Learned estimates of DFT results for known or invented materials

Li$_{2}$PdPtIn [R3m, rhombohedral] / ML-r²SCAN / K$_{0}$ 94 GPa
P-3m1 SrMg2Bi2(0001) on F-43m InAs(110) / ML-r2SCAN+rVV10 (remark: this method failed a lab check) / work of separation per unit area 0.70 J/m^2
CuFeO$_{3}$ [R$\bar{3}$, rhombohedral] / ML-r2SCAN+rVV10 (remark: without LO-TO splitting) / highest-frequency Γ mode without LO–TO splitting 602 cm⁻¹
BaSi–a-HfSiO$_{4}$ interface, with 7 O/nm² at the interface / ML-r²SCAN (remark: a learned potential made the glass) / work of separation W$_{sep}$ without relaxation 2.14 J/m^2
LaZnSbO [P4/nmm, tetragonal] / ML-r²SCAN / effective mass of holes 0.34 m_0
LaCa–a-SiO$_{2}$ interface / ML-r²SCAN (remark: a learned potential made the glass; this method failed a lab check) / Φ$_{m}$,eff 3.02 eV
CsPO$_{3}$ [R$\bar{3}$c, rhombohedral] / ML-r2SCANh / ε$_{s}$ 5.58
melt-quenched amorphous Mg–Hf–Zr–La–O–N (21.5 at.% Mg, 11.4 at.% Hf, 7.4 at.% Zr, 3.5 at.% La, 39.9 at.% O and 16.3 at.% N) / ML-r²SCAN (remark: a learned potential made the glass) / static relative permittivity 18.6
rhombohedral AlF$_{3}$(11$\bar{2}$0)/tetragonal InGaAs$_{2}$(100) [zincblende (110)] interface / ML-r2SCAN+rVV10 with HSE06 band edges / valence band step from InGaAs$_{2}$ to AlF$_{3}$ -7.18 eV
SrZr(PO4)2 [C2/m] / ML-HSE / high-frequency dielectric constant ε$_{∞}$ 2.78
Ba$_{4}$Pd$_{3}$Au [Pmm2, orthorhombic] / ML-GGA-PBEsol / K$_{0}$ 35.9 GPa
amorphous Sc96B4 oxide / ML-r²SCAN (remark: a learned potential made the glass) / static relative permittivity 19.6
LaCoGa$_{2}$ [Cmmm, orthorhombic] / ML-r²SCAN / rigidity modulus 43.9 GPa
amorphous SiO$_{2}$/HfO$_{2}$ with a mixed-oxide dipole layer (75% Yb, 25% Zr) / ML-r²SCAN (remark: a learned potential made the glass; this method failed a lab check; the HfO2 is largely crystalline) / shift in threshold voltage -0.199 V
Ca3SiF7 [Cm] / ML-r²SCAN / effective mass of holes 4.0 m_0
ordered Ge$_{0.75}$Si$_{0.25}$O$_{2}$ [P3$_{2}$21, trigonal], antimony-on-germanium substitution (SbGe) / ML-HSE (remark: further charges may be stable) / charge-state transition level (0/-1) referenced to the VBM 3.98 eV